Machine-learning estimates for known or invented materials (not calculations).

According to ML-r2SCAN+rVV10, orthorhombic YTh5SnS2O4 [Imma] has a modulus of rigidity (G) of 51 GPa. According to ML-r²SCAN, crystalline HfMoC2 deposited on a-HfO2 (remark: a learned potential made the glass) has an unrelaxed interfacial separation energy per unit area of 2.0 J/m2. According to ML-r2SCAN+D3, melt-quenched amorphous Ta18Ge10Sb32Te24S16 (at.%) (remark: a learned potential made the glass) has a formation energy of -0.3 eV per atom. According to ML-r²SCAN, BaSrAl4Ir2O12 [P-31m] has a static εr of 11.